Estimated by a model fitted to DFT

P-3m1 Ag2F(10-10) on Fd-3m Fe3O4(100); estimated r2SCAN+rVV10; work of separation: 1.75 J/m²